Estimates, from a fitted model

# ML-estimated volume per atom [Å³]; ML-estimated Debye temperature Θ_D [K]; ML-estimated Young's modulus [GPa]
Ho₃Ag₄Ge₄ | 19.6 293 130
N₂Zr₇F₁₈ | 12.9 362 90
NbSiN | 11.8 671 390
Ba2ClCsO4Sn | 22 242 62
Ho2Ti1.92Si0.08O7 | 11.6 524 260
Cs₄CaO₃ (Pbca, No. 61) | 28 151 25
Ho₂SrS₄ | 24 285 90
La6PN3O6 | 16.4 357 140
Na₂Tl₂WSeO₉ | 14.9 248 55
BiSeCl | 27 149 32
K₆Au₄O₂₅ | 16.1 221 31
NdBF₃ (P4mm, No. 99) | 13.8 341 80
YNb6Ge6 | 17.4 443 240
KAg₂ | 25 175 36
C₈H₄Br₄I₂S | 19.2 148 12
Cs₂VRuBr₅O₃ | 28 125 16
K6Br4O | 33 185 23
GdPb3BrO7 | 16.4 234 74
RbNb6I11 | 34 126 26
CuBNi | 9.4 452 200
BaGe2Rh2 | 21 261 110
Zr0.5W0.5C | 11.4 607 440
Pd(AuF₄)F (P4/n, No. 85) | 14.7 195 35
Pr₂SrIn₂S₇ | 23 274 75
Eu₃Si₆Rh₂₀ | 15.1 291 200
VGaO4 | 11.9 514 140
HoMo₂SO₈ | 15.3 306 68
CeCu₄Rh | 15.1 291 130
CaZnAsHS5 | 21 274 46
DyPdAu | 19.5 214 110
Nd₇PTe₈O₄ | 26 211 70
Mg₁₄Si₅S₂₄ | 19.7 424 80